triclinic Nb$_3$Ir$_2$Se$_{10}$ in P$\bar{1}$, no. 2 by ML-HSE06 => predicted band gap 0.0 eV